Estimated by a model fitted to DFT

[ML-estimated HSE06] rutile SnO2, first-neighbour pair formed by Nb on the Sn sublattice and a single Na atom replacing Sn (remark: shallow levels aren't counted): ε(-1/-2) referenced to the valence band edge = 1.29 eV
[ML-estimated HSE06] bixbyite Y2O3, substitutional P on the Y site adjacent to a single Sc atom replacing Y (remark: shallow levels aren't counted): E(-2/-3) − E_VBM = 5.37 eV